formula, space group, case, functional, remark, result
In0.5Al0.125Ga0.375As/In0.75Al0.25As on In0.5625Al0.4375As(001), -, -, ML-HSE06 + SOC, this method failed a lab check, conduction band offset (In0.75Al0.25As relative to In0.5Al0.125Ga0.375As) 0.1 eV
MgB4 (magnesium tetraboride), No. 62, "Mg diffusion via vacancies, path: the easiest", ML-HSE06 on a learned potential's paths, -, migration energy ΔEm 0.5 eV
MnRhPd6, No. 12, "neutral missing Rh atom (VRh), Rh-rich", ML-r²SCAN, -, formation energy 1.1 eV
Ca2Ag6SnF12, No. 148, -, ML-HSE06, -, clamped-ion dielectric permittivity ε(∞) 3.0